# Machine-learning estimates for real and hypothetical materials

Ba₂TiO₄(101̄) (P2₁/c) on Bi₂GeTe₄(0001) (R3̄m) by ML-r2SCAN+rVV10 => dipole-induced potential shift at the interface -0.67 eV
K₂PtCl₄(001) (P4/mmm) on CaO₂(001) (I4/mmm) by ML-r2SCAN+rVV10 => dipole-induced potential shift at the interface -0.74 eV